Estimates for ideal, clean interfaces

Compound & Method & Remark & Result \\
\hline
film of rhombohedral Ba3As2O8(0001) on hexagonal K3P(10-10) & ML-r2SCAN+rVV10 & - & work of separation per unit area 0.8 J m-2 \\
film of face-centered cubic Pt(100) on cubic C(110) & ML-r2SCAN+rVV10 & this method failed a lab check: work of separation & work of separation per unit area 4.7 J m-2 \\
film of orthorhombic Pd2B(101) on face-centered cubic Rh(110) & ML-r2SCAN+rVV10 & - & work of separation per unit area 4.1 J m-2 \\
I4/mmm ZrAl3(001) on Fm-3m TiC(100) & ML-r2SCAN+rVV10 & - & work of separation per unit area 2.2 J m-2 \\
R-3m HgIn(10-14) on Fd-3m Bi2Ru2O7(111) & ML-r2SCAN+rVV10 & - & work of separation per unit area 1.5 J m-2 \\
Fm-3m Ni(100) on I-42d AgGaTe2(110) & ML-r2SCAN+rVV10 & this method failed a lab check: work of separation & work of separation per unit area 2 J m-2 \\
Mg(0001)/corundum-type In2O3(01−12) interface & ML-r2SCAN+rVV10 & this method failed a lab check: a work of adhesion's change between two substrates & interface separation energy 2.5 J m-2 \\
film of tetragonal BaS3(101) on hexagonal YSF(0001) & ML-r2SCAN+rVV10 & - & work of separation per unit area 0.8 J m-2 \\